# Output of a DFT surrogate

Calculations on TlV2Cs8 (C2/m) with ML-r2SCAN+U+rVV10 yield an estimated band gap of 0.00 eV. With ML-r2SCAN+rVV10, we obtain for C12H8AgN3O3S (P-1, no. 2) a hole mass of 7.5 m_e. With ML-r2SCAN with HSE06 band edges, we obtain for calcium at the aluminum position in AlBBaF2O3 (P-62c, no. 190) (remark: further charges may be stable) a transition level above valence band (+1/0) of 1.14 eV. With ML-hybrid DFT (HSE06), we obtain for Ir2Se3 (R-3c, no. 167) an electronic permittivity of 15.6. Calculations on As3AuPt4Sr2 (P-4m2, no. 115) with ML-DFT (r2SCAN) yield a bulk modulus of 115 GPa. With ML-DFT (r2SCAN), we obtain for amorphous Fe0.41Co0.32Na0.2P0.07 (remark: a learned potential made the glass) a formation energy of 0.11 eV/atom. With ML-r2SCAN+rVV10, we obtain for CdSiAs2(110) on a δ-NbN(100) substrate (remark: this method failed a lab check) a work of separation of 1.12 J/m². Calculations on Zr2IrAl3 (P63/mmc) with ML-DFT (r2SCAN) yield a plasma frequency of 2.98 eV. With ML-DFT-PBEsol, we obtain for a (001) slab of Mg2Sc3 (Cmcm, no. 63) a surface energy of 1.11 J/m2. With ML-r2SCAN+rVV10 with HSE06 band edges, we obtain for the Ta3AlC2(0001)/Cu2GeSe3(010) contact (remark: this method failed a lab check) an electron barrier of -0.25 eV. Calculations on a crystalline TaWN2/ZrO2 gate stack, with 4.5 O/nm² at the interface with ML-DFT (r2SCAN) (remark: a learned potential made the glass; this method failed a lab check) yield an effective work function of 4.44 eV. With ML-r2SCAN+U, we obtain for Cr2MgO8Ta2 (Pna2_1, no. 33) a hole mass of 13.6 m_e. Calculations on the In0.25Al0.125Ga0.625As0.8125P0.1875–Al0.125Ga0.875As0.8125Sb0.1875 heterointerface on In0.625Ga0.375As(001) with ML-HSE06 with spin–orbit coupling (remark: this method failed a lab check) yield an electron barrier from the first layer into the second of 0.05 eV. Calculations on K2Zr(SO4)2·2H2O (P-1, no. 2) with ML-r2SCAN+U yield an estimated band gap of 5.00 eV. Calculations on AgAl3Ga11Ni13P (R3m, no. 160) with ML-DFT (r2SCAN) yield a formation energy of -0.39 eV/atom. Calculations on Fe2LiNbPSi (P4/nmm, no. 129) with ML-DFT (r2SCAN) yield a formation energy of -0.51 eV/atom. With ML-hybrid DFT (HSE06), we obtain for europium at the thulium position in pyrochlore O7Ti2Tm2 (remark: further charges may be stable; 4f levels left out) a transition level above valence band (+1/0) of 0.68 eV. Calculations on ML PtS2 in contact with NiAl(110) with ML-r2SCAN+rVV10 yield a unrelaxed work of separation of 1.35 J/m². With ML-r2SCAN+rVV10, we obtain for InP(100) on a NbFeSb(110) substrate (remark: this method failed a lab check) a work of separation of 2.37 J/m². Calculations on amorphous B0.52C0.48 (2.099 g/cm3) with ML-r2SCAN+rVV10 (remark: a learned potential made the glass) yield a Young's modulus of 239 GPa. Calculations on ZnTe(001) covered by LaSi2 with ML-DFT (r2SCAN) yield an interface energy of -0.53 J/m². Calculations on Mg2RaSb2 (P-3m1, no. 164) with ML-DFT (r2SCAN) yield an estimated band gap of 1.23 eV. With ML-DFT (r2SCAN), we obtain for amorphous P50Zr50 oxide (remark: a learned potential made the glass) a static dielectric constant of 10.7. With ML-hybrid DFT (HSE06), we obtain for Zn on N's site in Ca2ZnN2 (I4/mmm) (remark: further charges may be stable) a transition level above valence band (+1/0) of 1.20 eV. Calculations on a (001) slab of C6H6CdN4O4 (P-1, no. 2) (from the bulk band edges) with ML-hybrid DFT (HSE06) yield an ionization potential of 7.27 eV. With ML-DFT (r2SCAN), we obtain for Ag2MgGeSe4 (I-4) a mean lattice thermal conductivity with one isotope of each element at 300 K by the Boltzmann equation in r2SCAN of 0.48 W/(m K). With ML-DFT (r2SCAN), we obtain for a (0001) slab of GeNi2S6Ti (R3, no. 146) a surface energy of 0.25 J/m2. Calculations on CoGa3IrMn2Rh (P4/mmm, no. 123) with ML-DFT (r2SCAN) yield a formation energy of -0.45 eV/atom. With ML-r2SCAN+rVV10, we obtain for K2PdCl6(100) on an Ag(111) substrate, lattice match 2 (remark: this method failed a lab check) a work of separation of 0.55 J/m². Calculations on amorphous Ga0.28Si0.28Zn0.24W0.2O1.82 with ML-r2SCAN with HSE06's shift (remark: a learned potential made the glass; this method failed a lab check) yield an estimated Tauc gap of 4.44 eV. Calculations on the LaxBi1−xLuO3 (x = 0.5)–PbZrO3 heterointerface on SrZr0.75Ti0.25O3(001) with an ML model of a dielectric-dependent hybrid with spin–orbit coupling (remark: this method failed a lab check) yield an electron barrier from the first layer into the second of -0.51 eV. With ML-r2SCAN+rVV10 with HSE06 band edges, we obtain for AlInP2(100) [zincblende (110)] on top of Rb2SnCl6(111) a valence offset (film less substrate) of 2.69 eV.